Estimates, from a fitted model

Table. ML-estimated Debye temperature [K].
InPd2S2: 220
ClNb5Sn2: 290
AgSb3Si: 190
Ca2MoSe4: 230
Hf4Ba5Se13: 220
CMo6V6: 460
Al2Co: 580
Pmmn In2O2Pd3: 240